Estimates, from a fitted model

# ML-estimated bandgap [eV]; ML-estimated Debye temperature Θ_D [K]; ML-estimated thermal conductivity [W/(m K)]
Cs$_{4}$Cu$_{3}$Bi$_{9}$Te$_{17}$, 0.30 140 0.51
PdSe$_{1.6}$O$_{0.4}$, 0.79 200 4.61
La$_{0.85}$Bi$_{1.15}$S$_{3}$, 1.0 230 0.70
Be$_{2}$SnGeP$_{4}$, 1.7 480 20.9
Bi$_{2}$PtC$_{2}$O$_{9}$, 2.1 280 1.62
ErSeCl, 3.1 200 3.17
In$_{0.6}$Ga$_{0.5}$As$_{0.5}$P$_{0.4}$, 1.2 290 5.00
Ni$_{0.17}$Zn$_{0.83}$Se, 1.9 250 2.46
Mg$_{0.9}$Sr$_{0.1}$Te, 3.2 200 2.07
CsS$_{6}$YZr$_{2}$, 2.0 230 1.46
KCa$_{2}$V$_{3}$SiO$_{12}$, 3.2 440 2.01
RbGe$_{2}$I$_{5}$, 2.1 120 0.406
MnAg$_{2}$Sb$_{2}$S$_{6}$, 1.3 190 0.53
AgPbS$_{6}$Sb$_{3}$, 1.4 190 0.61
Cu2ZnSn0.4Ge0.6S4, 1.8 330 2.78
Ti0.9Ge0.1O2, 3.2 670 4.09